# Approximate values from a learned model

La2Cu5Si3 (Ibam) by ML-r2SCAN → enthalpy of formation -0.46 eV/atom
CaY2Br2 (P-3m1) by ML-r2SCAN+rVV10 → enthalpy of formation -1.24 eV/atom
Ta5Sb4Ni (P4/mmm) by ML-r2SCAN → enthalpy of formation -0.08 eV/atom
ThHf2O6 (C2/m) by ML-r2SCAN → enthalpy of formation -3.85 eV/atom
Sr5Ga4 (C2/m) by ML-r2SCAN → enthalpy of formation -0.42 eV/atom
Na3P (trisodium phosphide) (P63cm) by ML-r2SCAN → enthalpy of formation -0.44 eV/atom
Y3Rh2Ge3 (Cmcm) by ML-r2SCAN+rVV10 → enthalpy of formation -1.04 eV/atom
CsLa(SO4)2 (caesium lanthanum sulfate) (P-1) by ML-r2SCAN → enthalpy of formation -2.30 eV/atom